Surrogate-model predictions for possibly hypothetical materials (not first-principles results)

ML-r2SCAN+rVV10 gives amorphous germanium-antimony-selenium (46 at.% Ge, 16 at.% Sb and 38 at.% Se) (remark: a learned potential made the glass) a Young's modulus of elasticity of 35.8 GPa.
ML-r²SCAN predicts that trigonal Bi2TeSe5 (space group P-3) has a formation energy of -0.23 eV/atom.
ML-r2SCAN+rVV10 with HSE06 band edges gives Si(Sb) in monoclinic Al3InSb4 (space group C2/c) (defect formation energy minimized over growth conditions) (remark: further charges may be stable) a defect formation energy E^f for a mid-gap Fermi level of 0.46 eV.
an ML model of the study of a defect (r2SCAN, against HSE06's band edges) gives N(i) in tetragonal Si2BAs (space group I-42d) (remark: further charges may be stable) a defect formation energy for a midgap Fermi level, minimized over the allowed atomic chemical potentials of 4.00 eV.
ML-r²SCAN predicts that LaCoGe3 (space group I4mm) has a room-temperature resistivity of 26.1 μΩ cm.
ML-r2SCAN+rVV10 with HSE06 band edges gives orthorhombic Cu3Sn(001) on a hexagonal AlN(0001)A substrate, coincidence cell 2 (remark: this method failed a lab check) a Schottky barrier Φn of 2.75 eV.
ML-r²SCAN predicts that the (010) face of orthorhombic ThSn2 (space group Cmcm) has a specific surface energy of 0.96 J m-2.
ML-r²SCAN predicts that amorphous Al-Si-Sr-O (cation ratio Al:Si:Sr = 47:36:17) (remark: a learned potential made the glass) has an energy of formation (E_form) of -3.12 eV/atom.
ML-r²SCAN predicts that rhombohedral Ba2AsF (space group R-3m) has a total (electronic + ionic) dielectric constant of 20.2.
ML-r2SCAN with hybrid band edges predicts that a-Zr0.8Hf0.2O1.45N0.36 in contact with 4H-SiC (remark: a learned potential made the glass; this method failed a lab check) has an electron injection barrier of -0.09 eV.
ML-r²SCAN gives monoclinic YTa3O9 (space group P21/m) a compression modulus of 154 GPa.
ML-r²SCAN predicts that the (113) face of tetragonal SmAuAs2 (space group P4/nmm) has a WF of 4.19 eV.
ML-HSE06 + SOC gives the InxGa1−xAs (x = 0.375)/HgxZn1−xSe (x = 0.25) interface (substrate: Al0.75Ga0.25Sb(001)) (remark: this method failed a lab check) a valence band offset of In0.375Ga0.625As with respect to Hg0.25Zn0.75Se of 0.54 eV.
ML-HSE06, on the structure from r2SCAN+rVV10 predicts that orthorhombic Rb2Pd3S4 (space group Fddd) has an optical dielectric constant ε∞ calculated with HSE06 of 5.73.
ML-r2SCAN+rVV10 with HSE06 band edges gives tetragonal BaAu2O4(110) with a trigonal Se(10-10) overlayer, coincidence cell 2 a valence band offset of Se with respect to BaAu2O4 of 1.15 eV.
ML-r2SCAN and r2SCAN+rVV10 predicts that UO2(O2)·4H2O (space group C2/c) has an electronic dielectric constant of 2.78.
ML-r2SCAN+rVV10 predicts that rhombohedral In7AsP6 (space group R3) has an electron effective mass of 0.075 mₑ.
ML-r2SCAN+rVV10 gives bcc Cr(110) on a bcc W(110) substrate (remark: this method failed a lab check) a work of separation (WoS) of 5.92 J m-2.
ML-r²SCAN predicts that trigonal Li2Mg4Mn3V6Ru5 (space group P3m1) has a shear modulus G of 59 GPa.
ML-r²SCAN gives hexagonal LiLuSn (space group P63mc) a compression modulus of 57 GPa.
ML-HSE06 + SOC gives the AlxGa1−xP (x = 0.5625)/AlxGa1−xP (x = 0.125) interface (substrate: GaP(001)) (remark: this method failed a lab check) a valence band offset of Al0.5625Ga0.4375P with respect to Al0.125Ga0.875P of -0.26 eV.
ML-r²SCAN predicts that hexagonal Zr2NbN3 (space group P-6) has an estimated bandgap of 0.00 eV.
ML-HSE06 + SOC predicts that the In0.125Al0.5625Ga0.3125As/InxAl1−xAs (x = 0.5625) interface (substrate: Si0.5Ge0.5(001)) (remark: this method failed a lab check) has a conduction band offset of In0.5625Al0.4375As with respect to In0.125Al0.5625Ga0.3125As of -0.23 eV.
ML-r²SCAN gives hexagonal CoNi6Ga (space group P-6m2) an ωp of 4.61 eV.